Formula	Space group	Theory	Remark	Result
FeCo3(111) slab	Pm-3m, #221	an ML model of the study of adsorption in HSE06 (starting from r2SCAN+rVV10's structures)	-	energy of adsorption of CO from the Heyd–Scuseria–Ernzerhof (HSE06) functional -1.74 eV
Mg in Ni at 550 K	-	ML-DFT-r2SCAN	-	grain-boundary segregation free energy ΔG_seg -0.58 eV
PuNb4Mo2Se2O18	P-6m2, #187	ML-r2SCAN, from the Fermi surface	-	⟨ωp⟩ 1.01 eV
Cs2CaPd3F12	P4/nmm, #129	ML-DFT-r2SCAN	-	estimated band gap 0.00 eV
apatite-type Sr5V3O12Br	-	ML-DFT-HSE06	-	estimated band gap 5.18 eV
K2Na3Li5Zn5H20	Cmcm, #63	ML-DFT-r2SCAN	-	estimated band gap 3.98 eV
monolayer h-BN on ZrC(100)	-	ML-r2SCAN+rVV10 with HSE06 band edges	this method failed a lab check	n-SBH 2.40 eV
Mg3V2Ge3Se8	Pm-3m, #221	ML-r2SCAN+rVV10	without LO-TO splitting	top zone-centre optical mode 272 cm^-1